## BaCu2GeTe4 (01-12) surface (P3121), from the bulk band edges
ML-r2SCAN results
VBM depth below vacuum: 4.60 eV

## C9H10Br2O (001) surface (P-1), from the bulk band edges
ML-HSE06 results
VBM depth below vacuum: 5.99 eV

## BiS3Tl (001) surface (P21/m), from the bulk band edges
ML-HSE06 results
VBM depth below vacuum: 5.85 eV

## H12N2O10P2Te4V2 (201) surface (P21/c), from the bulk band edges
ML-HSE06 results
VBM depth below vacuum: 5.62 eV

## LiP3H2 (Pc), (110) surface, from the bulk band edges
ML-HSE06 results
VBM depth below vacuum: 5.39 eV

## C4H8Br2N4Zn (001) surface (P21/c), from the bulk band edges
ML-r2SCAN+rVV10 results
VBM depth below vacuum: 6.99 eV

## K3Sc2SbO6 (C2/m), (131) surface, from the bulk band edges
ML-r2SCAN+U results
VBM depth below vacuum: 3.54 eV

## ThHfN2Te (P21/m), (100) surface, from the bulk band edges
ML-r2SCAN results
VBM depth below vacuum: 5.57 eV